Surrogate-model predictions

Crystal	Symmetry	System	Method	Result
diamond-cubic germanium	Fd-3m	substitutional sodium neighboring a native germanium interstitial	surrogate HSE	pairing energy (Na(Ge)^- + Ge(i)^2+ -> (Na(Ge)-Ge(i))^+, energy released on pairing) 2.72 eV
InGaZnO4 (IGZO)	P2/m	tungsten-for-gallium substitution neighboring beryllium at an interstitial site, compositionally ordered alloy	ML-predicted HSE	pairing energy (W(Ga)^3+ + Be(i)^2+ -> (W(Ga)-Be(i))^5+, energy released on pairing) -1.6 eV
MgO	Fm-3m	C on O's site next to Hf on Mg's site	estimated HSE	pairing energy (C(O)^2- + Hf(Mg)^+ -> (C(O)-Hf(Mg))^-, energy released on pairing) 1.93 eV
Cu2O	Pn-3m	W on Cu's site next to a vacancy of O	estimated HSE	pairing energy (W(Cu)^- + V(O)^0 -> (W(Cu)-V(O))^-, energy released on pairing) 0.28 eV
diamond cubic silicon	-	chlorine at an interstitial site neighboring lithium at an interstitial site	estimated HSE	pairing energy (Fermi level in the middle of the gap, energy released on pairing) -0.04 eV
zinc blende Si0.5Ge0.5	F-43m	boron-for-silicon substitution neighboring cobalt at an interstitial site, compositionally ordered alloy	surrogate HSE	pairing energy (neutral pair from neutral constituents, energy released on pairing) 1.53 eV
2H-aluminum nitride	-	carbon-for-nitrogen substitution neighboring a tin-for-aluminum substitution	estimated HSE	pairing energy (C(N)^- + Sn(Al)^- -> (C(N)-Sn(Al))^2-, energy released on pairing) -0.07 eV
α-quartz germanium dioxide	P3121	boron-for-germanium substitution neighboring a magnesium-for-germanium substitution	ML-HSE	pairing energy (B(Ge)^0 + Mg(Ge)^0 -> (B(Ge)-Mg(Ge))^0, energy released on pairing) 1.61 eV
CuAu-I ordered In0.5Ga0.5As	P-4m2	niobium-for-indium substitution neighboring a tin-for-indium substitution, compositionally ordered alloy	estimated HSE	pairing energy (Nb(In)^0 + Sn(In)^+ -> (Nb(In)-Sn(In))^+, energy released on pairing) 0.04 eV
wurtzite GaN	P63mc	In on Ga's site next to Na on Ga's site	ML-HSE	pairing energy (In(Ga)^0 + Na(Ga)^0 -> (In(Ga)-Na(Ga))^0, energy released on pairing) 0.04 eV
monoclinic HfO2	P21/c	Re on Hf's site next to interstitial O	ML-predicted HSE	pairing energy (neutral pair from neutral constituents, energy released on pairing) 2.64 eV
ordered Hf0.5Zr0.5O2	Pc	beryllium-for-hafnium substitution neighboring an oxygen vacancy, compositionally ordered alloy	ML-HSE	pairing energy (Fermi level in the middle of the gap, energy released on pairing) 1.99 eV
4H-silicon carbide	-	fluorine at an interstitial site neighboring nitrogen at an interstitial site	ML-estimated HSE	pairing energy (F(i)^+ + N(i)^+ -> (F(i)-N(i))^2+, energy released on pairing) 1.7 eV
rutile tin dioxide	-	phosphorus-for-tin substitution neighboring lithium at an interstitial site	ML-predicted HSE	pairing energy (P(Sn)^+ + Li(i)^+ -> (P(Sn)-Li(i))^2+, energy released on pairing) -0.01 eV
quartz (silica)	P3221	iron at an interstitial site neighboring a native oxygen interstitial	ML-HSE	pairing energy (Fermi level at the conduction band minimum, energy released on pairing) 0.57 eV
monoclinic zirconia	P21/c	germanium-for-zirconium substitution neighboring a lutetium-for-zirconium substitution	estimated HSE	pairing energy (Ge(Zr)^0 + Lu(Zr)^- -> (Ge(Zr)-Lu(Zr))^-, energy released on pairing) 0.22 eV
zinc blende indium phosphide	-	gallium-for-phosphorus substitution neighboring a tin-for-indium substitution	surrogate HSE	pairing energy (Ga(P)^2- + Sn(In)^+ -> (Ga(P)-Sn(In))^-, energy released on pairing) 1 eV
β-silicon nitride	-	sulfur-for-nitrogen substitution neighboring a selenium-for-nitrogen substitution	estimated HSE	pairing energy (Fermi level at the conduction band minimum, energy released on pairing) -0.03 eV
zinc blende cadmium telluride	F-43m	germanium-for-cadmium substitution neighboring iron at an interstitial site	estimated HSE	pairing energy (Ge(Cd)^2+ + Fe(i)^0 -> (Ge(Cd)-Fe(i))^2+, energy released on pairing) 0.22 eV
zinc blende ZnSe	F-43m	strontium-for-zinc substitution neighboring a zirconium-for-zinc substitution	ML-HSE	pairing energy (Sr(Zn)^0 + Zr(Zn)^2+ -> (Sr(Zn)-Zr(Zn))^2+, energy released on pairing) 0.11 eV
corundum (alumina)	-	indium-for-aluminum substitution neighboring carbon at an interstitial site	estimated HSE	pairing energy (In(Al)^- + C(i)^2- -> (In(Al)-C(i))^3-, energy released on pairing) 0.44 eV
2H-molybdenum disulfide	-	lutetium-for-molybdenum substitution neighboring a zinc-for-molybdenum substitution	estimated HSE	pairing energy (Lu(Mo)^- + Zn(Mo)^0 -> (Lu(Mo)-Zn(Mo))^-, energy released on pairing) 0.58 eV
c-indium oxide	-	nitrogen at an interstitial site neighboring nickel at an interstitial site	ML-HSE	pairing energy (N(i)^0 + Ni(i)^2+ -> (N(i)-Ni(i))^2+, energy released on pairing) 0.5 eV
zinc blende gallium arsenide	-	phosphorus-for-gallium substitution neighboring a zirconium-for-gallium substitution	ML-estimated HSE	pairing energy (P(Ga)^2+ + Zr(Ga)^+ -> (P(Ga)-Zr(Ga))^3+, energy released on pairing) -0.51 eV
2H-tungsten diselenide	-	arsenic-for-selenium substitution neighboring a tellurium-for-selenium substitution	surrogate HSE	pairing energy (Fermi level in the middle of the gap, energy released on pairing) -0.02 eV
α-SnO	P4/nmm	Nb on Sn's site next to Sc on Sn's site	surrogate HSE	pairing energy (Nb(Sn)^+ + Sc(Sn)^- -> (Nb(Sn)-Sc(Sn))^0, energy released on pairing) 0.33 eV
ZnTe (zinc telluride)	F-43m	nitrogen-for-tellurium substitution neighboring a tungsten-for-zinc substitution	ML-HSE	pairing energy (neutral pair from neutral constituents, energy released on pairing) 1.71 eV
wurtzite zinc oxide	P63mc	arsenic-for-oxygen substitution neighboring a beryllium-for-zinc substitution	ML-HSE	pairing energy (As(O)^3+ + Be(Zn)^+ + h⁺ -> (As(O)-Be(Zn))^5+, energy released on pairing) 1.68 eV
BN (boron nitride)	F-43m	indium-for-boron substitution neighboring a strontium-for-boron substitution	estimated HSE	pairing energy (In(B)^0 + Sr(B)^0 -> (In(B)-Sr(B))^0, energy released on pairing) 0.5 eV
hexagonal lanthanum oxide	P-3m1	strontium-for-lanthanum substitution neighboring chromium at an interstitial site	ML-estimated HSE	pairing energy (Sr(La)^- + Cr(i)^3+ -> (Sr(La)-Cr(i))^2+, energy released on pairing) 0.73 eV